Neural-network predictions for materials that may not exist (not calculations)

Task: estimate the ML-r²SCAN+rVV10 result for R-3 CaSnF6(01-12) on Cm ScAl3N4(010) [wurtzite (11-20)] (remark: this method failed a lab check).
Answer: interfacial work of separation 1.9 J/m2

Task: estimate the ML-r²SCAN+rVV10 result for orthorhombic Zn2SnO4(010) [spinel (110)]/fcc Ni(110) (remark: this method failed a lab check).
Answer: interfacial work of separation 2.8 J/m2

Task: estimate the ML-r²SCAN+rVV10 result for cubic CsPbCl3(100)/cubic InP(111)A, coincidence cell 3 (remark: this method failed a lab check).
Answer: interfacial work of separation 0.7 J/m2

Task: estimate the ML-r²SCAN+rVV10 result for fcc Pt(100)/hexagonal ZnO(0001)A (remark: this method failed a lab check).
Answer: interfacial work of separation 2.4 J/m2